Values estimated by a neural network:

We ran ML-r²SCAN on TbPoF (P2_13) and found that its modulus of elasticity in shear is 24.9 GPa.

When RaBON (R3c) is calculated with ML-r²SCAN, the modulus of elasticity in shear is 19.7 GPa.

When a tellurium monovacancy (V_Te) in zincblende MgTe is calculated with ML-HSE06 (remark: further charges may be stable), the ε(1−/0) − Ev is 2.95 eV.

When non-crystalline YAlOx (Y:Al = 93:7) is calculated with ML-r2SCAN with HSE06's shift (remark: a learned potential made the glass; this method failed a lab check), the predicted Tauc band gap is 5.24 eV.

When a PdSn4 contact to GaN(10-10) is calculated with ML-r2SCAN with HSE06 band edges (remark: this method failed a lab check), the φBn is 1.06 eV.

We ran ML-r²SCAN on Y2Mg3In3 (Pmmm) and found that its free-carrier plasma frequency is 4.56 eV.

We ran ML-r2SCAN+rVV10 with HSE06 band edges on monolayer α-In2Se3 (tetrahedral In down) on Re(0001) (remark: this method failed a lab check) and found that its φBn is 0.14 eV.

We ran ML-r2SCAN+rVV10 with HSE06 band edges on F on Se's site in Tl2SnSe3 (P21/m) (remark: further charges may be stable) and found that its ε(0/1+) − Ev is 0.62 eV.

When non-crystalline Si0.52Zr0.26B0.22O1.89 is calculated with ML-r2SCAN+rVV10 (remark: a learned potential made the glass), the density is 2.94 g cm⁻³.

When amorphous Fe35Al33B19P13 oxide is calculated with ML-r2SCAN+rVV10 (remark: a learned potential made the glass), the Young modulus is 84 GPa.

When SrCu4As3 (P4/mmm) is calculated with ML-r²SCAN, the predicted bandgap is 0.00 eV.

When P63/mmc BN(0001) on Ibam SiS2(100) is calculated with ML-r2SCAN+rVV10 with HSE06 band edges, the valence band discontinuity ΔEv (positive if higher in BN) is 0.28 eV.

We ran ML-r2SCAN+D3 on non-crystalline Te0.71S0.16Ga0.08Si0.05 (remark: a learned potential made the glass) and found that its energy of formation is -0.08 eV per atom.

When non-crystalline K0.55Si0.25Sr0.2O0.98 is calculated with ML-r2SCAN+rVV10 (remark: a learned potential made the glass), the density is 3.18 g cm⁻³.

When a film of Al3Sc(111) on MoB(112) is calculated with ML-r2SCAN+rVV10 (remark: this method failed a lab check), the W_sep is 3.25 J/m².

We ran ML-r²SCAN on a (11-1)-oriented Li8Sc7InS16 surface (Pc) and found that its E_vac − E_VBM is 5.78 eV.

We ran ML-r2SCAN+rVV10 on non-crystalline Te0.77Sb0.15Sn0.08 (remark: a learned potential made the glass) and found that its density is 5.92 g cm⁻³.

We ran ML-r²SCAN on a (011)-oriented K2ZnI4 surface (P2_1/m) and found that its E_vac − E_VBM is 5.91 eV.

We ran ML-r2SCAN on a learned potential's paths on Cd_i diffusion in Cd2Ta6O15(TeO3)2 (C2/m) (ion charge: 2, path: the easiest) and found that its activation energy for migration is 2.07 eV.

We ran ML-r2SCAN+rVV10 on I4/mcm CuAl2(101) on P3121 Te(10-10), fit 2 (remark: this method failed a lab check) and found that its W_sep is 1.07 J/m².

We ran ML-r2SCAN+rVV10 on Nb2O3 (P4) and found that its modulus of elasticity in shear is 104 GPa.

When Hf2TaMn3Nb (Pmm2) is calculated with ML-r²SCAN, the enthalpy of formation is -0.05 eV per atom.

We ran ML-HSE06 on Sr3La4O9 (C222_1) and found that its predicted bandgap is 4.78 eV.

When NiThCl6 (P2_1/c) is calculated with ML-r2SCAN+U, the predicted bandgap is 3.39 eV.